The following values are all machine-learning estimates of the named functional's results, rather than calculations or measurements. Some random noise has been added.

Within the estimated HSE06 approximation, the complex binding energy (> 0 is attractive) for neutral defects for the (H_{Si} + Li_{Si}) complex in Si takes the value 2.5 eV.
Method: estimated HSE06; property: E_bind (neutral defects, energy released on pairing); structure: a defect pair of As substituting for O and Sb substituting for O (As(O)–Sb(O)) in cubic indium sesquioxide; value: about 0.1 eV.
For beryllium on the lanthanum site next to lithium in an interstitial position in hexagonal lanthanum sesquioxide (P-3m1), the estimated HSE06 E_bind (isolated defects minus complex) for neutral defects is 4.94 eV.
Estimated r2SCAN predicts the dopant segregation energy (positive if the dopant prefers the semiconductor interior to every interface site) for a single tin atom replacing Si at the interface of Si(110) with an overlayer of NiAl (remark: an idealized interface) to be about -0.79 eV.
